Properties predicted by machine learning for materials that may not exist (not calculations).

ML-r2SCAN+rVV10 run on triclinic Cl₄F₃Si₄ (P1̄) finished: E_CB2 − E_CB1 = 0.47 eV
ML-r2SCAN + SOC run on cubic Ag₅Br₁₂Cl₁₈Ir₃Rb₁₀Y₂ (Fm3̄m) finished: conduction-electron spin splitting = 0.0 meV
ML-r²SCAN run on C12H19BiCl2B2 (P-1) finished: r2SCAN band gap without spin-orbit coupling = 3.68 eV
ML-r²SCAN run on tetragonal Co₅Sb₅V₄ (I4̄), calculated at 300 K finished: 50% quantile of the κL-weighted phonon frequency distribution = 58.4 cm⁻¹
ML-r²SCAN run on orthorhombic HPt₁₀Sr (Pmmm) finished: lowest bulk plasmon energy = 18.2 eV
ML-r2SCAN+U+rVV10 run on CsPb2MoCl8 (P21) finished: energy separation to the next valence band of the same spin = 0.046 eV
ML-r²SCAN run on orthorhombic Gd₂O₇Si₂ (Cmc2₁) finished: highest polar longitudinal optical phonon frequency = 1109 cm⁻¹
ML-r²SCAN run on tetragonal CsNaO (I4/mmm) finished: ΔE(VB1–VB2) = 0.002 eV
ML-r²SCAN run on Gd6Ga2N (Fm-3m) finished: theoretical density = 8.32 g/cm^3
ML-r²SCAN run on rhombohedral GeIr₈Sr₃ (R3m) finished: DOS(EF) = 0.80 per eV per atom
ML-r2SCAN shifted to the HSE06 gap run on Sr3Zr2PuN6 (P1) finished: estimated E_onset − Eg = 0.095 eV
ML-r2SCAN shifted to the HSE06 gap run on hexagonal FSY finished: n⊥c (λ = 589 nm) = 2.15
ML-r2SCAN+U run on rhombohedral F₁₂Mo₃NaRb₂ (R3̄m) finished: DOS effective mass md* of the conduction band = 0.87 m_e
ML-r2SCAN + SOC run on monoclinic AgGa₅S₈ (C2) finished: r2SCAN Eg w/ SOC = 1.50 eV
ML-r²SCAN run on La4MgGa (C2/m) finished: figure of merit ρ0λ = 20.3 ×10⁻¹⁶ Ω m²
ML-r2SCAN+rVV10 run on triclinic FrTe₃YZn (P1̄), calculated at 300 K finished: four-phonon percentage of the total scattering rate of heat-carrying phonons = 11.4